Surrogate-model predictions for materials that may not exist:

When CuZn(110) on LaAlO3(11−20) (rhombohedral perovskite structure) is calculated with ML-r2SCAN+rVV10 with HSE06 band edges, the n-type barrier height is 1.6 eV. When W(110) on a rutile-type SnO₂(101) substrate is calculated with ML-r2SCAN+rVV10 with HSE06 band edges, the n-type barrier height is -0.3 eV. We ran ML-r2SCAN+rVV10 with HSE06 band edges on Pd(001) on a wurtzite-type GaN(112̄0) substrate and found that its n-type barrier height is 1.6 eV. We ran ML-r2SCAN+rVV10 with HSE06 band edges on Os(0001) on Sb2O3(100) (valentinite structure) and found that its n-type barrier height is 1.3 eV. When Rh(111) on ZnTiO3(0001) (ilmenite structure) is calculated with ML-r2SCAN+rVV10 with HSE06 band edges, the n-type barrier height is 2.2 eV. When Pd(001) on a Li-ended γ-LiAlO2-type LiAlO₂(101) substrate is calculated with ML-r2SCAN+rVV10 with HSE06 band edges, the n-type barrier height is 3.2 eV. When Pt(111) on LiTaO3(10−10) (lithium niobate structure) is calculated with ML-r2SCAN+rVV10 with HSE06 band edges, the n-type barrier height is 2.3 eV. We ran ML-r2SCAN+rVV10 with HSE06 band edges on Pb(111) on a monazite-type LaPO₄(010) substrate and found that its n-type barrier height is 3.4 eV. When Nb(110) on BiOCl(001) (matlockite structure) is calculated with ML-r2SCAN+rVV10 with HSE06 band edges, the n-type barrier height is -0.1 eV. When Al(001) on a berlinite-type AlPO₄(101̄2) substrate is calculated with ML-r2SCAN+rVV10 with HSE06 band edges, the n-type barrier height is 2.3 eV. When TiAl(101) on Sc2Si2O7(111) (thortveitite structure) is calculated with ML-r2SCAN+rVV10 with HSE06 band edges, the n-type barrier height is 1.7 eV. When V(110) on a paratellurite-type TeO₂(101) substrate is calculated with ML-r2SCAN+rVV10 with HSE06 band edges, the n-type barrier height is 1.6 eV. When Ag(111) on BaWO4(101) (scheelite structure) is calculated with ML-r2SCAN+rVV10 with HSE06 band edges, the n-type barrier height is 3.0 eV. We ran ML-r2SCAN+rVV10 with HSE06 band edges on Al(111) on a rutile-type SnO₂(110) substrate and found that its n-type barrier height is -0.5 eV. When Mo(110) on a ZrO₂(111) (baddeleyite type) substrate is calculated with ML-r2SCAN+rVV10 with HSE06 band edges, the n-type barrier height is 1.2 eV. When Pd(111) on a spinel-type ZnAl₂O₄(001) substrate is calculated with ML-r2SCAN+rVV10 with HSE06 band edges, the n-type barrier height is 3.2 eV. We ran ML-r2SCAN+rVV10 with HSE06 band edges on Pt₃Sn(111) on a β-YF3-type YF₃(111) substrate and found that its n-type barrier height is 4.8 eV. We ran ML-r2SCAN+rVV10 with HSE06 band edges on Pb(111) on HfSiO4(101) (zircon structure) and found that its n-type barrier height is 3.6 eV. We ran ML-r2SCAN+rVV10 with HSE06 band edges on Ta(110) on a trigonal boria-type B₂O₃(011̄1) substrate and found that its n-type barrier height is 3.3 eV. When Zn(0001) on KBr(110) (rock salt structure) is calculated with ML-r2SCAN+rVV10 with HSE06 band edges, the n-type barrier height is 2.5 eV. When Sb(0001) on a rock salt-type SrO(001) substrate is calculated with ML-r2SCAN+rVV10 with HSE06 band edges, the n-type barrier height is 3.5 eV. We ran ML-r2SCAN+rVV10 with HSE06 band edges on V(110) on AlF3(01−12) (rhombohedral trifluoride structure) and found that its n-type barrier height is 3.1 eV. We ran ML-r2SCAN+rVV10 with HSE06 band edges on Pd(111) on KBr(110) (rock salt structure) and found that its n-type barrier height is 2.5 eV. We ran ML-r2SCAN+rVV10 with HSE06 band edges on Pt(111) on a scheelite-type LiYF₄(112) substrate and found that its n-type barrier height is 5.2 eV.